{"compound": "Na2CaMgF6", "space_group": "Cc, No. 9", "method": "ML-r2SCAN+U and HSE06", "εs": 7.5}
{"compound": "Hg2GeS2", "space_group": "P-4m2, No. 115", "system": "native S interstitial, in the growth that favours it most", "method": "ML-r2SCAN+rVV10 with HSE06 band edges", "remark": "further charges may be stable", "defect formation energy E^f for a mid-gap Fermi level [eV]": 0.90}
{"compound": "trigonal BaMg2Bi2(0001) covered by trigonal SnS2(0001), lattice match 2", "method": "ML-r2SCAN+rVV10", "remark": "this method failed a lab check", "W_sep [J m-2]": 0.47}
{"compound": "β-(InxGa1−x)2O3 (x = 0.125)/β-(AlxGa1−x)2O3 (x = 0.625) interface, strained to β-Al1.5Ga0.5O3 (−201)", "method": "an ML model of a dielectric-dependent hybrid+SOC", "remark": "this method failed a lab check", "conduction band offset ΔEc (positive if lower in β-In0.25Ga1.75O3) [eV]": 1.28}
{"compound": "β-Al0.75Ga1.25O3/β-Al1.5In0.5O3 on β-AlGaO3(010)", "method": "an ML model of a dielectric-dependent hybrid+SOC", "remark": "this method failed a lab check", "conduction band offset ΔEc (positive if lower in β-Al0.75Ga1.25O3) [eV]": -0.08}
{"compound": "glassy In–Ge–As–Se (11 at.% In, 23 at.% Ge, 28 at.% As and 38 at.% Se)", "method": "ML-r2SCAN with HSE06's shift", "remark": "a learned potential made the glass; this method failed a lab check", "estimated optical band gap (Tauc) [eV]": 0.89}
{"compound": "Cs2CdGe4(101) slab", "space_group": "Fddd, No. 70", "method": "ML-r2SCAN", "ionization energy [eV]": 2.88}
{"compound": "R3m KBrO3(11-20) on Pm-3m BaSnO3(100)", "method": "ML-r2SCAN+rVV10 with HSE06 band edges", "valence band offset ΔEv (positive if lower in BaSnO3) [eV]": -1.06}
{"compound": "Ra2V2O7", "space_group": "P-1, No. 2", "system": "Ra-site Al", "method": "ML-r2SCAN with HSE06 band edges", "remark": "further charges may be stable", "(+/0) defect level above the top of the valence band [eV]": 3.54}
{"compound": "Cu3Au-type HfIr3(111) covered by rhombohedral MoB2(10-14)", "method": "ML-r2SCAN+rVV10", "remark": "this method failed a lab check", "W_sep [J m-2]": 4.64}
{"compound": "KGa4Fe2SbS10", "space_group": "P6_322, No. 182", "method": "ML-r2SCANh", "electronic dielectric constant": 5.81}
{"compound": "ordered In0.5Al0.5As(112) slab", "space_group": "P-4m2, No. 115", "method": "an ML model of the study of adsorption in HSE06 (starting from r2SCAN's structures)", "adsorption energy E_ads of O at the HSE06 level [eV]": 0.31}
{"compound": "Ba3ScAl2O8", "space_group": "C2/m, No. 12", "method": "ML-r2SCAN", "valence-band hole effective mass [mₑ]": 2.69}
{"compound": "palmierite-type Ba3V2O8(0001) covered by tetragonal SrAu2O4(110), lattice match 2", "method": "ML-r2SCAN+rVV10", "remark": "this method failed a lab check", "W_sep [J m-2]": 1.20}
{"compound": "Re2WO6", "space_group": "P2/c, No. 13", "method": "ML-r2SCAN", "estimated E_gap [eV]": 0.00}
{"compound": "Ca2PtBi", "space_group": "Cmcm", "method": "ML-LDA", "modulus of rigidity [GPa]": 23.3}